Approximate values: calculated results with some random noise added.

The approximate r²SCAN+rVV10 with HSE06 band edges result for the conduction-band edge of PtS$_{2}$ above that of PbI$_{2}$ of PtS2 on PbI2 is about 0.3 eV.
The approximate r2SCAN meta-GGA value of the barrier to long-range migration in three dimensions for diffusion of the $\mathrm{S_{O}}$-$\mathrm{V_{O}}$ complex in Mg1 O1 (doubly positive) is 2.15 eV.
The short answer is that the approximate r2SCAN meta-GGA barrier to long-range migration in three dimensions for diffusion of the $\mathrm{Zr_{Mo}}$-$\mathrm{V_{Mo}}$ complex in Mo is about 1.60 eV.
In this work, the binding energy of the complex for ($\mathrm{Sc_{Hf}}$-$\mathrm{Ti_{Hf}}$)′′ formed from $\mathrm{Sc_{Hf}}$′ + $\mathrm{Ti_{Hf}}$′ (positive means attraction) for the $\mathrm{Sc_{Hf}}$–$\mathrm{Ti_{Hf}}$ pair in monoclinic ordered Hf$_{0.5}$Zr$_{0.5}$O$_{2}$ (Pc, modeled as an ordered alloy) at the approximate r2SCAN meta-GGA level is about -0.44 eV.
For thallium occupying germanium or silicon sites at the interface of silicon grown on (001)-oriented Si$_{0.75}$Ge$_{0.25}$ (1.66×10¹⁴ atoms/cm²) (remark: the alloy is an ordered stand-in), we find the approximate r2SCAN meta-GGA energy of segregation to the interface from within Si$_{0.75}$Ge$_{0.25}$ to be about -0.04 eV.
At the approximate r²SCAN+rVV10 with HSE06 band edges level, the valence-band edge of CsPbBr$_{3}$ above that of Cs$_{2}$HgO$_{2}$ for Pm-3m CsPbBr3(100) on I4/mmm Cs2HgO2(001) is 2.22 eV.
The short answer is that the approximate HSE06 (VASP, unrelaxed) segregation energy with respect to a bulk site for S in a void of the film (site 3, with 3 Ti, 1 Ge and 3 Si as neighbours) at a contact of amorphous Ti0.50(Si,Ge)0.50 on Si0.5Ge0.5, sample 10 is 2.15 eV.
When P on Si's site next to Y on Hf's site in HfSiO4 (I41/amd) is treated with approximate HSE06 hybrid DFT, the metastable (-2/-1) charge transition level below the CBM is about 2.75 eV.
For Fm-3m PbS(110) on R-3c PrAlO3(11-20) (remark: 4f levels left out), the approximate r²SCAN+rVV10 with HSE06 band edges conduction-band edge of PbS above that of PrAlO$_{3}$ is about -2.43 eV.
The energy of segregation per defect that approximate HSE06 (Ansatz, on a learned potential's structure, coarse mesh) assigns to the Cu Σ27(115) GB with S segregated to the large-volume substitutional site in the 2× supercell is -0.15 eV.
In the case of Mn in place of Al or In at the interface of In0.5Al0.5As on InP(001) (1.43×10¹⁴ per cm²), the energy of segregation to the interface from within In$_{0.5}$Al$_{0.5}$As from approximate HSE06 hybrid DFT is -0.02 eV.
If approximate r²SCAN+rVV10 is used for Pt (111) covered by LaPt$_{2}$ (111), the resulting ideal work of separation is 4.22 J/m².
For In on Hf's site next to Sc on Hf's site in monoclinic HfO2 (P21/c) (remark: the host may rearrange around In_Hf–Sc_Hf(+1)), approximate r2SCAN meta-GGA gives the (0/+1) charge transition level above the VBM as 0.1 eV.
Note on the $\mathrm{F_{O}}$–$\mathrm{V_{In}}$ pair in cubic In$_{2}$O$_{3}$ (remark: the host may rearrange around F_O–v_In(+1)): binding energy of the complex for ($\mathrm{F_{O}}$-$\mathrm{V_{In}}$)$^{•}$ formed from $\mathrm{F_{O}}^{•}$ + $\mathrm{V_{In}}^{×}$ (positive means attraction) with approximate r2SCAN meta-GGA is 0.48 eV.
Result for the $\mathrm{Cl_{O}}$–$\mathrm{Mg_{Al}}$ pair in α-Al$_{2}$O$_{3}$, approximate HSE06 hybrid DFT level, metastable (0/+1) charge transition level below the CBM: 7.79 eV.
Method: approximate HSE06 hybrid DFT; property: binding energy of the complex for Fermi level at the host's own trapped hole's level (positive means attraction); structure: the $\mathrm{C_{O}}$–$\mathrm{Ta_{Hf}}$ pair in monoclinic ordered Hf$_{0.5}$Zr$_{0.5}$O$_{2}$ (Pc, modeled as an ordered alloy) (remark: the host may rearrange around C_O–Ta_Hf(+7); C_O–Ta_Hf(+7) may not be converged; the host may rearrange around C_O(+6); C_O(+6) may not be converged); value: about -0.31 eV.
Within approximate HSE06 hybrid DFT, the partition energy ΔE (in Si − in Si$_{0.75}$Ge$_{0.25}$) for nitrogen occupying germanium or silicon sites at the interface of silicon grown on (001)-oriented Si$_{0.75}$Ge$_{0.25}$ (1.66×10¹⁴ atoms/cm²) (remark: another sort of site lies lower; the alloy is an ordered stand-in; a nearly equal site gives another shift) comes to 0.15 eV.
